Learned estimates of DFT results for real and hypothetical materials (not first-principles results).

* silicon tantalum scandium oxide glass (Ta/(Si+Ta+Sc) = 0.37, Sc/(Si+Ta+Sc) = 0.11): an ML model of a learned potential mass density (ρ) 4.19 g/cm3
* Te-Ga-Ge glass (13 at.% Ga and 6 at.% Ge, balance Te): an ML model of a learned potential mass density (ρ) 5.48 g/cm3